PtZn on SiGe(110) by ML-r2SCAN meta-GGA -> areal energy density of the interface 0.3 J m⁻²
HfOs on Si(110) by ML-r2SCAN meta-GGA -> areal energy density of the interface 1.0 J m⁻²
CdSe(0001) covered by YGa2 by ML-r2SCAN meta-GGA -> areal energy density of the interface -0.7 J m⁻²
BP(110) covered by Sc2Pt by ML-r2SCAN meta-GGA -> areal energy density of the interface 0.3 J m⁻²
GaSb(100) covered by AuSn by ML-r2SCAN meta-GGA -> areal energy density of the interface 0.5 J m⁻²
AlN(0001) covered by Pt2Te3 by ML-r2SCAN meta-GGA -> areal energy density of the interface 2.0 J m⁻²
4H-SiC(0001) covered by Ti3SiC2 by ML-r2SCAN meta-GGA -> areal energy density of the interface 0.4 J m⁻²
β-Ga2O3(001) covered by Zr3Co by ML-r2SCAN meta-GGA -> areal energy density of the interface -3.8 J m⁻²
GaSb(100) covered by TiSi by ML-r2SCAN meta-GGA -> areal energy density of the interface 1.1 J m⁻²
4H-SiC(0001) covered by TiSb by ML-r2SCAN meta-GGA -> areal energy density of the interface 1.5 J m⁻²
Ga2AsP(001) covered by TaCo3 by ML-r2SCAN meta-GGA -> areal energy density of the interface 1.1 J m⁻²
ZnTe(001) covered by Ta3Sn by ML-r2SCAN meta-GGA -> areal energy density of the interface 1.0 J m⁻²